Surrogate-model predictions

{"formula": "tetragonal SrTiO3", "case": "diffusing Nb interstitials in the +5 charge state", "xc": "ML-estimated r2SCAN", "migration barrier [eV]": 3.22}
{"formula": "SiC", "sg": "F-43m", "case": "interstitially diffusing In with charge +1, 3C", "xc": "ML-r2SCAN", "hopping barrier for long-range diffusion [eV]": 2.02}
{"formula": "HfSiO4", "sg": "I41/amd", "case": "interstitial N diffusion, zircon-type, charge -1", "xc": "ML-HSE06", "diffusion barrier [eV]": 1.46}
{"formula": "Si2N2O", "case": "S on the N site paired with a N vacancy, q = +4, orthorhombic", "xc": "ML-r2SCAN", "migration barrier [eV]": 3.48}
{"formula": "θ-Al2O3", "case": "+2 state of Ru in interstitial configuration", "xc": "estimated r2SCAN", "long-range migration barrier [eV]": 1.25}
{"formula": "Mo", "sg": "Im-3m", "case": "H hopping via vacancies, bcc, on Mo's site, paired with a vacancy of Mo", "xc": "estimated r2SCAN", "rate-limiting migration barrier [eV]": 0.95}
{"formula": "polar orthorhombic HfO2", "case": "mobile interstitial Pd in the +3 charge state", "xc": "ML-r2SCAN", "migration barrier [eV]": 2.63}
{"formula": "Cu2O", "case": "interstitially diffusing Co [+2], cuprite", "xc": "ML-estimated HSE06", "migration enthalpy [eV]": 0.64}
{"formula": "W", "sg": "Im-3m", "case": "vacancy-mediated Be diffusion, bcc, on W's site, paired with a vacancy of W", "xc": "surrogate r2SCAN", "migration barrier [eV]": 1.79}
{"formula": "LaAlO3", "sg": "R-3c", "case": "interstitial Sn diffusion, rhombohedral, charge +2", "xc": "estimated HSE06", "migration barrier [eV]": 1.38}
{"formula": "zinc-blende BAs", "case": "B-site Na with an adjacent B vacancy [-3]", "xc": "surrogate r2SCAN", "migration enthalpy [eV]": 3.74}
{"formula": "TaN", "sg": "P-6m2", "case": "Y on the N site paired with a N vacancy, WC-type", "xc": "ML-predicted r2SCAN", "migration barrier [eV]": 4.75}
{"formula": "GaP", "sg": "F-43m", "case": "interstitial Sb atoms in charge state -1, zinc-blende", "xc": "surrogate r2SCAN", "migration barrier [eV]": 0.88}
{"formula": "zinc-blende GaSb", "case": "C on interstitial sites in charge state -2", "xc": "ML-HSE06", "migration barrier [eV]": 0.82}
{"formula": "rhombohedral yttrium oxide fluoride", "case": "vanadium diffusing interstitially, 2+ charge state", "xc": "ML-estimated DFT-HSE06", "migration barrier [eV]": 2.2}
{"formula": "BeO", "sg": "P63mc", "case": "P_O with a neighbouring V_O carrying total charge 0, wurtzite", "xc": "ML-r2SCAN", "hopping barrier for long-range diffusion [eV]": 4.04}
{"formula": "Si", "case": "diffusing Mn interstitials [+2], diamond-cubic", "xc": "ML-r2SCAN", "migration barrier [eV]": 0.85}
{"formula": "ZrN", "case": "vacancy-mediated As_N (V_N partner), rock-salt", "xc": "ML-estimated r2SCAN", "migration barrier [eV]": 3.82}
{"formula": "Si3N4", "sg": "P63/m", "case": "mobile interstitial As with charge 0, β-phase", "xc": "ML-estimated r2SCAN", "hopping barrier for long-range diffusion [eV]": 0.24}
{"formula": "SnO2", "case": "substitutional C on the Sn sublattice diffusing with a Sn vacancy [-4], rutile", "xc": "ML-estimated HSE06", "activation energy for migration [eV]": 2.54}
{"formula": "InP", "sg": "F-43m", "case": "interstitial titanium diffusion, zinc-blende, charge 0", "xc": "ML-HSE06", "activation energy for migration [eV]": 1.15}
{"formula": "ZnTe", "sg": "F-43m", "case": "vacancy-assisted Zr on Zn sites (with V_Zn) carrying total charge 0, zinc-blende", "xc": "ML-estimated r2SCAN", "rate-limiting migration barrier [eV]": 1.39}
{"formula": "TaC", "sg": "Fm-3m", "case": "vacancy-mediated Mo diffusion, rock-salt, on Ta's site, paired with a vacancy of Ta", "xc": "ML-predicted r2SCAN", "kinetic barrier to long-range diffusion [eV]": 5.09}
{"formula": "zircon, ZrSiO4", "case": "Zn on interstitial sites, q = 0", "xc": "surrogate HSE06", "migration barrier [eV]": 0.4}
{"formula": "zinc-blende ZnSe", "case": "mobile interstitial Au, q = +1", "xc": "estimated r2SCAN", "migration barrier [eV]": 0.45}
{"formula": "tetragonal ZrO2", "case": "+2 state of Ti in interstitial configuration", "xc": "surrogate r2SCAN", "migration barrier [eV]": 1.99}
{"formula": "AlAs", "case": "Au in interstitial configuration [+1], zinc-blende", "xc": "ML-estimated r2SCAN", "activation energy for migration [eV]": 0.44}
{"formula": "LiTaO3", "case": "Te interstitial carrying total charge 0, rhombohedral", "xc": "estimated r2SCAN", "migration barrier [eV]": 0.95}
{"formula": "BN", "sg": "F-43m", "case": "+3 state of Cr interstitial, zinc-blende", "xc": "estimated r2SCAN", "energy barrier for diffusion (excluding formation) [eV]": 2.57}
{"formula": "CdTe", "case": "Br_int carrying total charge -1, zinc-blende", "xc": "ML-estimated HSE06", "rate-limiting migration barrier [eV]": 0.92}
{"formula": "orthorhombic YF3", "case": "+4 state of Hf in interstitial configuration", "xc": "ML-predicted HSE06", "diffusion barrier [eV]": 2.24}
{"formula": "litharge-type SnO", "case": "mobile interstitial Nb, q = +1", "xc": "ML-estimated r2SCAN", "rate-limiting migration barrier [eV]": 0.91}